Within ML-HSE06 with spin-orbit coupling where it matters, averaged at 300 K, CdMg2Te3 (P3m1, No. 156) (carriers: both) is found to have an average hole effective mass (HSE06) of 0.80 m0.